Crystal & Symmetry & Case & Method & Result \\
\hline
CoReVTi3O (1 0 1) surface & I4_1md & - & ML-DFT (r2SCAN) & CO adsorption energy (r2SCAN) -3.08 eV \\
V2NbO3 & P4/mmm & (001) surface & ML-RPBE & DFT-RPBE adsorption energy E_ads of N -1.51 eV \\
ZrScCN (10-14) surface & R3m & - & ML-RPBE & adsorption energy of OH calculated with the RPBE functional -0.25 eV \\
Sn5S6 & R-3m & (0001) surface & ML-RPBE & DFT-RPBE adsorption energy E_ads of N 1.98 eV \\
SmNiGe3 (samarium nickel germanide) & Fddd & (0 1 3) face & ML-RPBE & DFT-RPBE adsorption energy E_ads of C 3.08 eV \\
LuCu4Ga2 intermetallic & P4_2/mnm & (2 1 1) face & ML-RPBE & DFT-RPBE adsorption energy E_ads of H -0.36 eV \\
BaMnB2O6 (10-14) surface & R-3 & - & ML-BEEF-vdW, on RPBE's structures & BEEF-vdW carbon adsorption energy E_ads 3.61 eV \\
Co2Ni13 & P-1 & (01-1) surface & an ML model of the study of adsorption in HSE06+D4 (starting from r²SCAN's structures) & HSE06-D4 adsorption energy of CH3 0.38 eV \\